Estimates for ideal, clean interfaces

1. Pnma HfSi(001) on C2/m CoGe(001): ML-predicted r2SCAN+rVV10 ideal work of separation 3.47 J/m^2
2. Pm-3m ThRh3(110) on Pnma ScAlO3(100): ML-predicted r2SCAN+rVV10 (remark: this method failed a lab check: work of separation) ideal work of separation 1.85 J/m^2
3. Cu2SnTe3(010) (Imm2)/ZrSiO4(100) (I41/amd) stack: ML-predicted r2SCAN+rVV10 (remark: this method failed a lab check: work of separation) ideal work of separation 0.52 J/m^2
4. Cu15Si4(110) (I-43d)/ZrTe(10-10) (P-6m2) stack: ML-predicted r2SCAN+rVV10 ideal work of separation 1.2 J/m^2